A fitted model's guesses for real and hypothetical materials (not simulated directly).

1. orthorhombic Sb16As3PIr6Ru18 (Immm): ML-r²SCAN reflectance at 550 nm 49.7 %
2. tetragonal PdZr4Ag (P4/mmm): ML-r²SCAN reflectance at 550 nm 60.8 %
3. tetragonal SrAg2AlSe4 (I-42m): ML-r²SCAN reflectance at 550 nm 18.7 %
4. tetragonal TiV2Cu4 (I4/mmm): ML-r²SCAN reflectance at 550 nm 56.9 %
5. monoclinic Ni2Sb2IrPd6 (C2/m): ML-r²SCAN reflectance at 550 nm 59.8 %
6. Ca3EuPu6ZrF27 (C2221): ML-r²SCAN+U reflectance at 550 nm 8.4 %
7. hexagonal HfIrIn (P-62c): ML-r²SCAN reflectance at 550 nm 50.9 %
8. monoclinic Ca14Al14FeSnAu7 (P21/m): ML-r²SCAN reflectance at 550 nm 54.4 %
9. tetragonal SrLaAlIr2 (I4/mmm): ML-r²SCAN reflectance at 550 nm 47.9 %
10. rhombohedral Sc2InSe (R3m): ML-r²SCAN reflectance at 550 nm 49.6 %
11. monoclinic YSc2Al20Cr2Fe (C2/m): ML-r²SCAN reflectance at 550 nm 60.1 %
12. Hf6ZrTi (P-6m2): ML-r²SCAN reflectance at 550 nm 58.3 %